# Surrogate-model predictions for possibly hypothetical materials (not first-principles results)

When the Si–Sc0.7Si0.3O1.65 interface is calculated with ML-r2SCAN with hybrid band edges (remark: a learned potential made the glass; this method failed a lab check), the electron tunneling barrier is 1.90 eV.
When the 4H-SiC–Sm0.6Ti0.4O1.7 interface is calculated with ML-r2SCAN with hybrid band edges (remark: a learned potential made the glass; this method failed a lab check; 4f levels left out), the electron tunneling barrier is -0.08 eV.
When the Si–Mg0.7Hf0.3O1.3 interface is calculated with ML-r2SCAN with hybrid band edges (remark: a learned potential made the glass; this method failed a lab check), the electron tunneling barrier is 1.55 eV.
We ran ML-r2SCAN with hybrid band edges on the 4H-SiC–Al0.6Y0.4O1.29N0.14 interface (remark: a learned potential made the glass; this method failed a lab check) and found that its electron tunneling barrier is 0.67 eV.